Approximate values: calculated results with some random noise added.

The predicted metastable charge-state transition level (1+/0) referenced to the VBM for Cl on O's site in Cu2O (Pn-3m), using approximate r2SCAN, is about 0.83 eV.
At the approximate r2SCAN level, the [0 0 1] migration barrier for interstitial Mo diffusion in rutile germania (2+ charge state, unpaired electrons: 2) is 2.2 eV.
Modelling monoclinic Ga4GeO8(001)/rhombohedral cuprous ferrite (01-12) with approximate r2SCAN+rVV10 with HSE06 band edges, one finds that the barrier height for electrons going from CuFeO2 to Ga4GeO8 is about 0.2 eV.
The complex binding energy (neutral pair from neutral constituents, > 0 is attractive) obtained with approximate HSE06 for C on P's site next to Si on In's site in zinc-blende InP (F-43m) is 1.34 eV.
[approximate r2SCAN+rVV10 with HSE06 band edges] The barrier height for electrons going from WTe2 to HfSSe for the 2D heterostructure HfSSe/tungsten ditelluride (remark: unreliable, as it has next to no gap) is about -1.08 eV.
For P in place of Sb at the interface of InAs on GaSb(001) (1.33×10¹⁴ per cm²), approximate HSE06 gives the change in the band discontinuities ΔE_v and ΔE_c (InAs minus GaSb) as 0.0 eV.
The approximate HSE06 value of the complex binding energy (Mg_{Ti}^{2-} + Na_{Sr}^{1-} → (Mg_{Ti}-Na_{Sr})^{3-}, > 0 is attractive) for a Na atom occupying a Sr lattice site neighboring a Mg atom occupying a Ti lattice site in tetragonal STO (I4/mcm) (remark: sensitive to the host's soft mode; the perfect host can distort, which the reference lacks) is about -0.04 eV.
Estimated charge-state transition level (2+/1+) referenced to the VBM for a Zn-on-Ga antisite defect neighboring a W atom occupying an In lattice site in IGZO (P2/m, an ordered alloy) (approximate PBE0): about 2.93 eV.
With exchange and correlation described by approximate r2SCAN, the dopant segregation energy (interface minus Si bulk) for Li (interstitial) at the boundary between the Si0.5Ge0.5 layer and the underlying Si(110) (0.6×10¹⁴ per cm²) (remark: the alloy is an ordered stand-in) is -0.14 eV.
The predicted hole injection barrier for the interface between Yb3Ge5 and 4H-SiC(000-1) (remark: this method failed its lab check), using approximate r2SCAN with HSE06 band edges, is 0.58 eV.
For reference, the approximate HSE06 complex binding energy (neutral pair from neutral constituents, > 0 is attractive) for substitutional Ga neighboring substitutional Al in germanium-I (remark: Al_Ge–Ga_Ge(0) may not be converged) is about 0.1 eV.
With the approximate r2SCAN functional, the energy for Si-site substitution in the sixth atomic plane of Si with respect to the main interfacial site for carbon occupying Ge or Si lattice sites at the interface of Si0.5Ge0.5 on (001)-oriented silicon (1.69×10¹⁴ per cm²) (remark: the alloy is an ordered stand-in) works out to about 0.0 eV.
